Estimates, from a fitted model

For each compound: ML-estimated band gap [electronvolts]; ML-estimated enthalpy of formation from the elements [eV/atom]
LiSmTe₂ | 1.6 -1.48
ZnS0.3Se0.7 | 2.8 -0.92
LiSc₃CdS₆ | 2.4 -1.84
CaTa3.76Nb0.24O11 | 4.4 -3.19
Ag2HgSnTe4 | 0.33 -0.15
AlCoO₃ [R3̄c] | 2.4 -2.36
Al₀.₄₉In₀.₇₂Te₂ | 1.4 -0.52
Ba₂P₄(SO₆)₃ | 7.1 -2.35
Na₁.₉₂Tl₀.₀₈In₂GeS₆ | 3.1 -0.89
Sr3Cl0.046Br0.874O0.06Sb | 1.0 -1.38
K₁.₉₅Na₀.₀₅CaAs₂O₇ | 5.1 -2.16
Sc2Zn0.2Cd0.8Se4 | 1.5 -1.56
K2AgBiBr4.48I1.52 | 2.2 -1.11
Eu₃Dy₂As₄S₁₆ | 1.7 -1.18
Sn0.81Ba0.2In0.01Ga0.01Te | 0.48 -0.60
Ca₂CeO₄ | 3.7 -3.50